Estimated by a model fitted to DFT

4H-SiC, Te substituting for Si and Ti at a site normally held by Si on neighbouring sites | ML-estimated HSE06 | binding energy (positive if they attract) (between neutral defects) 0.39 eV
monoclinic HfO2 (P21/c), complex of a Sr atom occupying a Hf site and an extra, interstitial K atom | ML-HSE06 | defect-pair binding energy for Sr_Hf(0) + K_i(+1) → Sr_Hf–K_i(+1) 0.43 eV
θ-Al2O3, single P atom replacing O immediately neighbouring interstitial Cl | surrogate HSE06 (remark: shallow levels aren't counted) | depth of the -1/-2 level below the CBM 1.8 eV
Hf0.5Zr0.5O2 in hafnia's polar orthorhombic form, with Hf and Zr in alternate (001) planes, Cu on Zr's site next to W on Hf's site | ML-estimated HSE06 | binding energy of the complex formed via Cu_Zr(-3) + W_Hf(-3) → Cu_Zr–W_Hf(-6) -0.76 eV